Estimates for ideal, clean interfaces

When Fm-3m CoSi2(110) on Pnnm CrB4(001) is calculated with ML-estimated r²SCAN+rVV10, the work of separation (WoS) is 3.7 J m⁻².
We ran ML-estimated r²SCAN+rVV10 on a tetragonal Sn(110)/orthorhombic BaTiO3(100) junction (remark: this method failed a lab check: work of separation) and found that its work of separation (WoS) is 0.6 J m⁻².
We ran ML-estimated r²SCAN+rVV10 on P4/mmm TiAl(101) on P-3m1 Ba5Ta4O15(0001) (remark: this method failed a lab check: work of separation) and found that its work of separation (WoS) is 1.1 J m⁻².
We ran ML-estimated r²SCAN+rVV10 on a cubic VRh3(111)/cubic SrTiO3(100) junction (remark: this method failed a lab check: work of separation) and found that its work of separation (WoS) is 1.9 J m⁻².
We ran ML-estimated r²SCAN+rVV10 on a hexagonal BN(0001)/rhombohedral Sb2Te3(0001) junction and found that its work of separation (WoS) is 0.3 J m⁻².
We ran ML-estimated r²SCAN+rVV10 on a tetragonal YSi2(001)/cubic LiTl(100) junction and found that its work of separation (WoS) is 1.5 J m⁻².
We ran ML-estimated r²SCAN+rVV10 on a cubic Cu(110)/cubic Nb3Ge(111) junction and found that its work of separation (WoS) is 3.9 J m⁻².
When an orthorhombic YScO3(110)/cubic Li2O(111) junction is calculated with ML-estimated r²SCAN+rVV10, the work of separation (WoS) is 0.9 J m⁻².
We ran ML-estimated r²SCAN+rVV10 on P63/mmc PdTe(10-10) on I-42d CuGaS2(101) (remark: this method failed a lab check: work of separation) and found that its work of separation (WoS) is 0.6 J m⁻².
When an orthorhombic VB(010)/orthorhombic Ru5Si3(010) junction is calculated with ML-estimated r²SCAN+rVV10, the work of separation (WoS) is 5 J m⁻².
When a tetragonal ZrO2(001)/cubic MgSc2S4(110) junction is calculated with ML-estimated r²SCAN+rVV10, the work of separation (WoS) is 1.4 J m⁻².
We ran ML-estimated r²SCAN+rVV10 on a tetragonal TaO2(101)/cubic Al(111) junction and found that its work of separation (WoS) is 2 J m⁻².
When a cubic ScPd3(111)/cubic PrB6(111) junction is calculated with ML-estimated r²SCAN+rVV10, the work of separation (WoS) is 3.2 J m⁻².
We ran ML-estimated r²SCAN+rVV10 on a cubic CdSe(100)/tetragonal CuPN2(101) junction and found that its work of separation (WoS) is 1.4 J m⁻².
When a cubic LiZn(100)/cubic C(111) junction is calculated with ML-estimated r²SCAN+rVV10 (remark: this method failed a lab check: work of separation), the work of separation (WoS) is 3.4 J m⁻².
When a cubic LaRh2(111)/cubic PrHg(111) junction is calculated with ML-estimated r²SCAN+rVV10, the work of separation (WoS) is 3.2 J m⁻².
We ran ML-estimated r²SCAN+rVV10 on a rhombohedral GeTe(11-20)/cubic Cs2ZrCl6(100) junction and found that its work of separation (WoS) is 0.2 J m⁻².
We ran ML-estimated r²SCAN+rVV10 on a tetragonal FePt(100)/tetragonal WB(001) junction and found that its work of separation (WoS) is 4.8 J m⁻².
When a cubic ZnTe(110)/cubic GeTe(110) junction is calculated with ML-estimated r²SCAN+rVV10, the work of separation (WoS) is 0.6 J m⁻².
We ran ML-estimated r²SCAN+rVV10 on an orthorhombic ScGe2(010)/hexagonal Nb2AlC(0001) junction and found that its work of separation (WoS) is 4.6 J m⁻².
We ran ML-estimated r²SCAN+rVV10 on a W(110) (Im-3m)/orthorhombic YFeO3(100) junction (remark: this method failed a lab check: work of separation) and found that its work of separation (WoS) is 2.6 J m⁻².
When a cubic CdSe(110)/cubic NaBr(100) junction is calculated with ML-estimated r²SCAN+rVV10, the work of separation (WoS) is 0.3 J m⁻².
When a SiC(110) (F-43m)/rhombohedral Bi2Te3(0001) junction is calculated with ML-estimated r²SCAN+rVV10, the work of separation (WoS) is 0.5 J m⁻².
When Fm-3m Th(100) on Pm-3m ZrRu(110) is calculated with ML-estimated r²SCAN+rVV10, the work of separation (WoS) is 3.1 J m⁻².
When the Al(001)–Al-terminated Nb2AlC(0001) (211 MAX structure) interface is calculated with ML-estimated r²SCAN+rVV10 (remark: this method has passed no lab check, and failed one on pairs that react), the interfacial cleavage energy is 2.5 J m⁻².
We ran ML-estimated r²SCAN+rVV10 on Pm-3m AuZn(111) on Pna21 CdP2(100) (remark: this method failed a lab check: work of separation) and found that its work of separation (WoS) is 1.2 J m⁻².
When the RuAl(110)–NbC(001) (rock salt structure) interface is calculated with ML-estimated r²SCAN+rVV10 (remark: this method has passed no lab check, and failed one on pairs that react), the interfacial cleavage energy is 3 J m⁻².
When a rhombohedral NaInSe2(10-14)/cubic CaS(100) junction is calculated with ML-estimated r²SCAN+rVV10, the work of separation (WoS) is 0.9 J m⁻².
When a tetragonal NbP(101)/trigonal SnSe2(0001) junction is calculated with ML-estimated r²SCAN+rVV10 (remark: this method failed a lab check: work of separation), the work of separation (WoS) is 2 J m⁻².
We ran ML-estimated r²SCAN+rVV10 on an orthorhombic NdRhO3(011)/tetragonal ZnF2(101) junction and found that its work of separation (WoS) is 1.5 J m⁻².
We ran ML-estimated r²SCAN+rVV10 on Pmn21 Ag3AsS4(010) on R-3m NaLuS2(0001) and found that its work of separation (WoS) is 0.4 J m⁻².
We ran ML-estimated r²SCAN+rVV10 on Pnma ZrPtGe(001) on P63/mmc WSe2(0001) (remark: this method failed a lab check: work of separation) and found that its work of separation (WoS) is 0.6 J m⁻².